Calculated results with some random noise added

{"formula": "CuAu-I ordered InGaAs2", "sg": "P-4m2", "case": "vacancy of As next to a vacancy of In, an ordered alloy", "xc": "approximate hybrid DFT (HSE06)", "trap level Et − Ev (+1/0) [eV]": 0.25}
{"formula": "A-type La2O3", "case": "O vacancy paired with a F-for-O substitution", "xc": "approximate hybrid DFT (HSE06)", "trap level Et − Ev (+1/−1) [eV]": 4.94}
{"formula": "β-Si3N4", "sg": "P63/m", "case": "O on N's site next to interstitial H", "xc": "approximate hybrid DFT (HSE06)", "remark": "the host may rearrange around O_N–H_i(0)", "trap level Et − Ev (0/−2) [eV]": 5.06}
{"formula": "corundum (Al2O3)", "case": "Al vacancy paired with a N-for-O substitution", "xc": "approximate hybrid DFT (HSE06)", "remark": "N_O–v_Al can rearrange into a lower defect", "trap level Et − Ev (−1/−3) [eV]": 3.29}
{"formula": "monoclinic HfO2", "case": "F in an interstitial position paired with a C-for-O substitution", "xc": "approximate hybrid DFT (HSE06)", "remark": "the host may rearrange around C_O–F_i(-1); C_O–F_i can rearrange into a lower defect", "trap level Et − Ev (0/−1) [eV]": 3.9}
{"formula": "α-quartz SiO2", "sg": "P3_221", "case": "C-for-O substitution", "xc": "approximate hybrid DFT (HSE06)", "trap level Et − Ev (+2/0) [eV]": 2.11}
{"formula": "cubic Y2O3", "sg": "Ia-3", "case": "N-for-O substitution paired with a Ca-for-Y substitution", "xc": "approximate hybrid DFT (HSE06)", "trap level Et − Ev (−1/−2) [eV]": 2.76}
{"formula": "ZnTe", "sg": "F-43m", "case": "Cl on Te's site", "xc": "approximate hybrid DFT (HSE06)", "remark": "the host may rearrange around Cl_Te(-1)", "trap level Et − Ev (+1/−1) [eV]": 1.52}